1. HfMo₂ in contact with Si(111): ML-r2SCAN with HSE06 band edges (remark: this method failed a lab check) electron barrier height 0.3 eV
2. Ca₃Ni₃Ga₄(101̄1) [R3m, rhombohedral]: an ML model of the study of adsorption in HSE06 (starting from r2SCAN's structures) E_ad of H using HSE06 -0.7 eV
3. USbSe₄ [C2/m, monoclinic], neutral Se vacancy (V_Se), Se-rich: ML-r2SCAN ΔE_f 1.7 eV
4. In₀.₁₈₇₅Ga₀.₈₁₂₅As₀.₃₁₂₅Sb₀.₆₈₇₅–ZnTe heterointerface grown on ZnTe(001): ML-HSE06 + SOC (remark: this method failed a lab check) conduction band discontinuity ΔE_c (positive if higher in ZnTe) 1.0 eV
5. Pb₃BiSe₂(101̄0) [P6₃/mmc, hexagonal]: ML-r2SCAN vacuum work function 3.9 eV
6. Sr₃TlB(110) [Pm3̄m, cubic]: ML-PBEsol surface energy per unit area 0.5 J m-2
7. Ba₂SrAu₂Al₂O₅ [I2₁2₁2₁, orthorhombic]: ML-r2SCAN average electron effective mass 0.7 m_0
8. Ta(110) on HfGeO4(001) (scheelite structure): ML-r2SCAN+rVV10 with HSE06 band edges electron barrier height 1.8 eV
9. KInAs2S7 [C2]: ML-r2SCAN average electron effective mass 1.2 m_0
10. Ir [Fm3̄m, cubic], single germanium impurity atom: ML-r2SCAN solution energy relative to the elemental solute 0.5 eV
11. C₁₃H₁₈ClNO₂ [P1̄, triclinic]: ML-r2SCAN0 ε_s 3.7
12. Zr₂Ni in contact with CdZnTe₂(110): ML-r2SCAN with HSE06 band edges (remark: this method failed a lab check) electron barrier height 0.4 eV
13. CaAl₄Cr₁₄In₇Au₄₆ [C2/m, monoclinic]: ML-r2SCAN plasma frequency 3.1 eV
14. Sc2SiO [Cmmm], (010) surface: ML-r2SCAN vacuum work function 3.0 eV
15. Cd₇ZnTe₈ [F4̄3m, cubic], vanadium substitutional on Cd: ML-HSE06 (remark: further charges may be stable) (0/+) level relative to the valence band maximum 0.7 eV
16. LiRhO₂(0001) (R3̄m)/CuGaSe₂(101) (I4̄2d) heterointerface: ML-r2SCAN+rVV10 with HSE06 band edges valence band discontinuity ΔE_v (positive if higher in LiRhO₂) 0.1 eV
17. CsAgHfSe3 [P21/m]: ML-r2SCAN electronic contribution to the dielectric constant from r2SCAN 6.5
18. MgB₂Te₄ [I4̄, tetragonal]: ML-r2SCAN and r2SCAN+rVV10 ε_s 10
19. C2/c GdNbO4(010) on R-3m RbLaSe2(0001): ML-r2SCAN+rVV10 with HSE06 band edges (remark: 4f levels left out) valence band discontinuity ΔE_v (positive if higher in GdNbO₄) -4.7 eV
20. ZrB₂(0001) (P6/mmm)/Cu(111) (Fm3̄m) stack, fit 2: ML-r2SCAN+rVV10 (remark: this method failed a lab check) work of separation (WoS) 4.3 J m-2
21. InLiCuAsS₄ [I4̄, tetragonal]: ML-r2SCAN+rVV10 rigidity modulus 18 GPa
22. Cu₂CdSiSeS₃ [Cm, monoclinic], Cl substitutional on S (Cl_S): ML-DD-RSH-CAM (remark: further charges may be stable) (0/+) level relative to the valence band maximum 2.5 eV
23. SrMnAl6 [P4/mmm]: ML-r2SCAN plasma frequency 3.9 eV
24. Mo₁₉H₁₈FNO [P2₁, monoclinic]: ML-r2SCAN+rVV10 formation enthalpy -0.2 eV per atom